{"compound": "Ag4O2N2S", "space_group": "Pna21", "system": "(100) surface plane, from the bulk band edges", "method": "ML-DFT-r2SCAN", "ionization energy [eV]": 5.46}
{"compound": "GaTh3YNaS4", "space_group": "I4/m", "method": "ML-DFT-r2SCAN", "shear modulus [GPa]": 42.6}
{"compound": "Mn", "space_group": "Fm-3m", "system": "(111) surface", "method": "ML-RPBE", "adsorption energy of H by RPBE [eV]": -0.57}
{"compound": "C2/c VS4(010)/I4/mcm Ba3SiO5(001) interface", "method": "ML-r²SCAN+rVV10", "remark": "this method failed a lab check", "work of separation [J/m²]": 0.72}
{"compound": "InSbSe", "space_group": "Pbam", "method": "ML-r²SCAN+rVV10", "formation energy [eV per atom]": -0.42}
{"compound": "a-ZnO-ZrO2 (molar ratio 67:33)", "method": "ML-r²SCAN with HSE06's shift", "remark": "a learned potential made the glass; this method failed a lab check", "predicted Tauc gap [eV]": 3.79}
{"compound": "AuIn2 on β-Ga2O3(001)", "method": "ML-r²SCAN with HSE06 band edges", "remark": "this method failed a lab check", "electron barrier [eV]": 0.86}
{"compound": "KThAsSe", "space_group": "R3m", "method": "ML-r²SCAN and PBEsol+U", "static dielectric constant": 15.8}
{"compound": "a-Lu2O3-Al2O3-HfO2 (molar ratio 36.4:28.9:34.7)", "method": "ML-r²SCAN+rVV10", "remark": "a learned potential made the glass", "density [g/cm³]": 7.53}
{"compound": "I-42d CuGaS2(101) covered by Fm-3m SnF3(111)", "method": "ML-r²SCAN+rVV10 with HSE06 band edges", "valence offset (film less substrate) [eV]": -1.92}
{"compound": "Rh2Pt2Sn5", "space_group": "Pmna", "method": "ML-r²SCAN+rVV10", "shear modulus [GPa]": 49.0}
{"compound": "GaIn2AlAsP3", "space_group": "Cc", "system": "(42-1) surface plane", "method": "ML-DFT-r2SCAN", "ionization energy [eV]": 5.46}